Estimated by a model fitted to DFT

compound & functional & remark & interfacial work of separation [J/m^2] \\
\hline
P63/mmc Ru(10-10) on Fd-3m Si(100) & ML-r2SCAN+rVV10 & this method failed a lab check: work of separation & 4.21 \\
Fm-3m PtIn2(111) on Fm-3m Pd(100) & ML-r2SCAN+rVV10 & - & 2.75 \\
marcasite-type copper diselenide (001) on a hexagonal zinc(0001) substrate & ML-r2SCAN+rVV10 & - & 0.99 \\
tetragonal ditantalum boride (101) on a MAX-phase Zr2InN(0001) substrate & ML-r2SCAN+rVV10 & - & 4.26 \\
molybdenum disilicide-type tungsten disilicide (001)/bismuth(0001) interface & ML-r2SCAN+rVV10 & this method has passed no lab check, and failed one on pairs that react & 1.03 \\
cubic ScPt3(100) on a cubic cesium lead bromide (100) substrate & ML-r2SCAN+rVV10 & this method failed a lab check: work of separation & 1.43 \\
Pm-3m ThRh3(100) on R32 Ni3S2(10-11) & ML-r2SCAN+rVV10 & - & 3.3 \\
cubic MgAu(111) on a hexagonal Nb2AlC(0001) substrate & ML-r2SCAN+rVV10 & - & 3.23 \\
fcc gold(100) on a C40 tantalum digermanide (10-11) substrate & ML-r2SCAN+rVV10 & - & 2.54 \\
cubic LaCd(111) on a hexagonal lithium phosphide (0001) substrate & ML-r2SCAN+rVV10 & this method failed a lab check: work of separation & 1.13 \\
orthorhombic nickel monosilicide (001) on a trigonal tantalum hemicarbide (01-11) substrate & ML-r2SCAN+rVV10 & - & 3.75 \\
F-43m BN(110) on R-3m CuGaO2(01-12) & ML-r2SCAN+rVV10 & - & 0.64 \\
tetragonal Mo5Ge3(110) on a monoclinic molybdenum dioxide (010) substrate & ML-r2SCAN+rVV10 & - & 2.25 \\
β′-NbRu(110) on a trigonal BaMg2P2(10-11) substrate & ML-r2SCAN+rVV10 & this method failed a lab check: work of separation & 1.7 \\
hexagonal manganese arsenide (10-10) on a tetragonal tin monoxide (001) substrate & ML-r2SCAN+rVV10 & this method failed a lab check: work of separation & 0.67 \\
Pm-3m SrTiO3(110) on Pnma YF3(010) & ML-r2SCAN+rVV10 & - & 1.32 \\
B2 HoRh(110) on a cubic Pd3Sn(111) substrate & ML-r2SCAN+rVV10 & - & 2.91 \\
tetragonal V8N(110) on an orthorhombic zirconium digermanide (010) substrate & ML-r2SCAN+rVV10 & - & 4.2 \\
α-W(110) on a MoSi2-type TaNi2(001) substrate & ML-r2SCAN+rVV10 & - & 5.01 \\
L10 NbIr(110) on a rutile iridium oxide (101) substrate & ML-r2SCAN+rVV10 & - & 4.61 \\
trigonal zirconium disulfide (0001) on a rhombohedral gallium oxide (0001) substrate & ML-r2SCAN+rVV10 & - & 0.36 \\
I4/m Nb5Se4(110) on P21/c Pt5Se4(001) & ML-r2SCAN+rVV10 & - & 1.08 \\
orthorhombic platinum silicide (100) on a tetragonal titanium aluminide (001) substrate & ML-r2SCAN+rVV10 & - & 4.39 \\
cubic LaRh2(111) on a hexagonal molybdenum ditelluride (0001) substrate & ML-r2SCAN+rVV10 & this method failed a lab check: work of separation & 1.25 \\
tetragonal pentatungsten trisilicide (100) on a tetragonal BaNb7O9(001) substrate & ML-r2SCAN+rVV10 & - & 1.65 \\
tetragonal CoPt(101) on a cubic strontium fluoride (111) substrate & ML-r2SCAN+rVV10 & this method failed a lab check: work of separation & 0.48 \\
cubic LaZn(100) on a ferroelectric orthorhombic zirconia(110) substrate & ML-r2SCAN+rVV10 & this method failed a lab check: work of separation & 2.05 \\
β′-NbRu(101) on a hexagonal copper scandium oxide (10-10) substrate & ML-r2SCAN+rVV10 & this method failed a lab check: work of separation & 1.87 \\
cubic potassium magnesium fluoride (100) on a tetragonal AgLaOS(102) substrate & ML-r2SCAN+rVV10 & - & 1 \\
F-43m YPtSb(110) on Fm-3m CeO2(110) & ML-r2SCAN+rVV10 & - & 1.5 \\
cubic Laves phase HfMo2(110) on a pyrochlore calcium pyroniobate (110) substrate & ML-r2SCAN+rVV10 & this method failed a lab check: work of separation & 2.11 \\
trigonal Ti3O(10-10) on a TiSi2-type RuAl2(001) substrate & ML-r2SCAN+rVV10 & this method failed a lab check: work of separation & 3.05 \\